Machine-learning estimates, not calculations

At the estimated HSE06 level, Fe interstitial migration in monoclinic HfO<sub>2</sub> (P2<sub>1</sub>/c, no. 14) (net charge +4) shows a migration barrier of 2.9 eV.
According to surrogate HSE06, Au on Si's site next to Cl on C's site in 4H-SiC (P63mc) has a binding energy (positive if they attract) (Au_Si(-2) + Cl_C(0) → Au_Si–Cl_C(-2)) of 3.45 eV.
According to ML-HSE06, C on O's site next to Nb on Al's site in alpha-Al2O3 (R-3c) has a binding energy (positive if they attract) (between neutral defects) of 4 eV.
According to ML-HSE06, the Li<sub>i</sub>–N<sub>Si</sub> pair in Si has a binding energy (positive if they attract) (N_Si(0) + Li_i(+1) → N_Si–Li_i(+1)) of 0.31 eV.